formula	symmetry	functional	work function Φ [eV]
NbRhFe₄(210)	Pmm2	ML-r2SCAN	4.4